# Values estimated by a neural network for materials that may not exist

ML-DFT (r2SCAN) predicts that orthorhombic Au$_3$Cu$_2$NiPd$_2$ (Pmmm) has a F$_{vib}$ including zero-point energy at 298 K of -41 meV per atom.

ML-DFT (r2SCAN) gives rhombohedral Ir$_6$NbV$_2$Zr$_3$ (R3m) a mean atomic volume of 16 A^3/atom.

ML-DFT (r2SCAN) gives cubic Cr$_3$NPd (Pm$\bar{3}$m) an imaginary part of the interband dielectric function at 1 eV of 28.

ML-DFT (r2SCAN) predicts that tetragonal CaFe$_2$Ge$_2$P (P4/mmm) has an imaginary part of the interband dielectric function at 5 eV of 10.

ML-DFT (r2SCAN) gives Rb2Mn3O4 (Ibam) a longitudinal acoustic velocity of 4.7 km s⁻¹.

ML-r²SCAN with HSE06 band edges gives a sulfur monovacancy in triclinic Bi$_6$O$_{18}$STi$_3$ (P1) (growth conditions giving the lowest defect formation energy) (remark: further charges may be stable) a formation energy at the VBM for charge state 0 of 4.8 eV.

ML-DFT (r2SCAN) gives orthorhombic Na$_2$NpO$_4$Rb (Fmmm) an energy separation to the next valence band of the same spin of 0.30 eV.

ML-DFT (r2SCAN) predicts that tetragonal CaSbY (P4/nmm) has a crystallographic density D$_x$ of 4.6 g/cm3.

ML-DFT (r2SCAN) gives monoclinic Ca$_4$Ge$_5$La (Cm) a bare intraband plasma frequency ħω_p of 2.2 eV.

ML-DFT (r2SCAN) predicts that monoclinic Cu$_2$In$_3$Mg$_3$Si$_2$Ti$_2$ (Pm) has an electron spin polarisation at ε$_F$ of 4 %.

ML-DFT (r2SCAN) gives orthorhombic Ga$_5$Ir$_6$Zn (Cmmm) a lowest of the three principal unscreened plasma energies of 5.1 eV.

ML-DFT (r2SCAN) gives monoclinic F$_{48}$FeRh$_7$Sr$_8$ (C2/m) a universal anisotropy of 0.7.

ML-r²SCAN+U predicts that tetragonal Ba$_2$Fe$_2$SrTe$_6$ (I4/mmm) has a F$_{vib}$ including zero-point energy at 50 K of 16 meV per atom.

ML-DD-r²SCANH with spin-orbit coupling gives Sr6Li2TcP3I9 (P-1) a DD-r²SCANH E$_g$(min. direct) − E$_g$(fundamental) of 0.03 eV.

ML-hybrid DFT (HSE06) gives cubic Mn$_3$O$_{12}$Sn$_4$Sr (Im$\bar{3}$) a refractive index n of 2.0.

ML-r²SCAN+rVV10 gives tetragonal As$_4$Ba$_4$Ga (P4$_2$/nmc) a reflectance at 633 nm of 26 %.